Surrogate-model predictions for possibly hypothetical materials.

Formula; Theory; Remark; Result
junction between ZnCdSe (43.75% Zn) and In0.3125Al0.6875As0.875Sb0.125 on a (001) InP substrate; ML-HSE06+SOC; this method failed a lab check; band offset VBM(Zn0.4375Cd0.5625Se) − VBM(In0.3125Al0.6875As0.875Sb0.125) -0.74 eV
junction between In0.75Al0.25As0.3125P0.125Sb0.5625 and Hg0.3125Mg0.6875S0.0625Se0.125Te0.8125 on a (001) CdTe substrate; ML-HSE06+SOC; this method failed a lab check; band offset VBM(In0.75Al0.25As0.3125P0.125Sb0.5625) − VBM(Hg0.3125Mg0.6875S0.0625Se0.125Te0.8125) 0.75 eV
junction between Zn0.5625Mg0.4375S0.6875Se0.3125 and Ge on a (001) GaAs substrate; ML-HSE06+SOC; this method failed a lab check; band offset VBM(Zn0.5625Mg0.4375S0.6875Se0.3125) − VBM(Ge) -2.19 eV
GaSb/GaAs0.6875Sb0.3125 on InP(001); ML-HSE06+SOC; this method failed a lab check; band offset VBM(GaSb) − VBM(GaAs0.6875Sb0.3125) 0.49 eV
junction between In0.1875Al0.1875Ga0.625As and ZnMgSe (81.25% Zn) on a (001) GaAs substrate; ML-HSE06+SOC; this method failed a lab check; band offset VBM(In0.1875Al0.1875Ga0.625As) − VBM(Zn0.8125Mg0.1875Se) 1.05 eV
junction between In0.125Ga0.875As0.625Sb0.375 and In0.8125Al0.1875As0.4375P0.5625 on a (001) GaAs0.125Sb0.875 substrate; ML-HSE06+SOC; this method failed a lab check; band offset VBM(In0.125Ga0.875As0.625Sb0.375) − VBM(In0.8125Al0.1875As0.4375P0.5625) 0.60 eV
junction between InGaAs (68.75% In) and In0.625Al0.375As0.4375P0.5625 on a (001) InP substrate; ML-HSE06+SOC; this method failed a lab check; band offset VBM(In0.6875Ga0.3125As) − VBM(In0.625Al0.375As0.4375P0.5625) 0.42 eV
GaP0.25Sb0.75/In0.4375Al0.5625As0.375P0.625 on InP(001); ML-HSE06+SOC; this method failed a lab check; band offset VBM(GaP0.25Sb0.75) − VBM(In0.4375Al0.5625As0.375P0.625) 0.99 eV
junction between InP and CdSSe (18.75% Se) on a (001) InP substrate; ML-HSE06+SOC; this method failed a lab check; band offset VBM(InP) − VBM(CdS0.8125Se0.1875) 0.73 eV
junction between In0.875Al0.125As0.25P0.75 and In0.6875Ga0.3125As0.4375P0.5625 on a (001) GaAs substrate; ML-HSE06+SOC; this method failed a lab check; band offset VBM(In0.875Al0.125As0.25P0.75) − VBM(In0.6875Ga0.3125As0.4375P0.5625) -0.13 eV
InP0.6875Sb0.3125/GaAs0.75Sb0.25 on GaAs(001); ML-HSE06+SOC; this method failed a lab check; band offset VBM(InP0.6875Sb0.3125) − VBM(GaAs0.75Sb0.25) 0.20 eV
junction between InGaAs (87.5% In) and GaAs on a (001) GaAs substrate; ML-HSE06+SOC; this method failed a lab check; band offset VBM(In0.875Ga0.125As) − VBM(GaAs) 0.31 eV
junction between AlAs0.25P0.3125Sb0.4375 and InGaAs (12.5% In) on a (001) In0.25Ga0.75As substrate; ML-HSE06+SOC; this method failed a lab check; band offset VBM(AlAs0.25P0.3125Sb0.4375) − VBM(In0.125Ga0.875As) -0.10 eV
MgS0.6875Se0.3125/Ge on GaAs(110); ML-HSE06+SOC; this method failed a lab check; band offset VBM(MgS0.6875Se0.3125) − VBM(Ge) -2.46 eV
junction between InP and GaAsSb (43.75% Sb) on a (001) InP substrate; ML-HSE06+SOC; this method failed a lab check; band offset VBM(InP) − VBM(GaAs0.5625Sb0.4375) -0.79 eV
junction between InGaSb (25% In) and AlAsSb (68.75% Sb) on a (001) GaSb substrate; ML-HSE06+SOC; this method failed a lab check; band offset VBM(In0.25Ga0.75Sb) − VBM(AlAs0.3125Sb0.6875) 0.63 eV
junction between ZnSTe (56.25% Te) and In0.125Ga0.875As0.5625Sb0.4375 on a (001) GaAs substrate; ML-HSE06+SOC; this method failed a lab check; band offset VBM(ZnS0.4375Te0.5625) − VBM(In0.125Ga0.875As0.5625Sb0.4375) -0.90 eV
junction between GaAsSb (87.5% Sb) and HgCdSe (18.75% Hg) on a (001) GaAs0.875Sb0.125 substrate; ML-HSE06+SOC; this method failed a lab check; band offset VBM(GaAs0.125Sb0.875) − VBM(Hg0.1875Cd0.8125Se) 1.33 eV
junction between In0.3125Al0.0625Ga0.625As and InGaAs (43.75% In) on a (001) GaAs substrate; ML-HSE06+SOC; this method failed a lab check; band offset VBM(In0.3125Al0.0625Ga0.625As) − VBM(In0.4375Ga0.5625As) -0.07 eV
junction between ZnCdSe (43.75% Zn) and In0.1875Al0.0625Ga0.75As0.375Sb0.625 on a (001) Zn0.5Cd0.5Se substrate; ML-HSE06+SOC; this method failed a lab check; band offset VBM(Zn0.4375Cd0.5625Se) − VBM(In0.1875Al0.0625Ga0.75As0.375Sb0.625) -1.43 eV
junction between In0.375Ga0.625As0.4375Sb0.5625 and Al0.6875Ga0.3125As0.1875Sb0.8125 on a (110) Al0.375Ga0.625Sb substrate; ML-HSE06+SOC; this method failed a lab check; band offset VBM(In0.375Ga0.625As0.4375Sb0.5625) − VBM(Al0.6875Ga0.3125As0.1875Sb0.8125) 0.16 eV
junction between SiGe (75% Ge) and Al0.5625Ga0.4375As0.75P0.25 on a (001) Ge substrate; ML-HSE06+SOC; this method failed a lab check; band offset VBM(Si0.25Ge0.75) − VBM(Al0.5625Ga0.4375As0.75P0.25) 0.79 eV
junction between Hg0.5Zn0.5S0.0625Se0.4375Te0.5 and CdSSe (31.25% Se) on a (110) InAs substrate; ML-HSE06+SOC; this method failed a lab check; band offset VBM(Hg0.5Zn0.5S0.0625Se0.4375Te0.5) − VBM(CdS0.6875Se0.3125) 0.90 eV
junction between AlGaSb (18.75% Al) and In0.1875Ga0.8125As0.0625P0.125Sb0.8125 on a (110) InP substrate; ML-HSE06+SOC; this method failed a lab check; band offset VBM(Al0.1875Ga0.8125Sb) − VBM(In0.1875Ga0.8125As0.0625P0.125Sb0.8125) 0.05 eV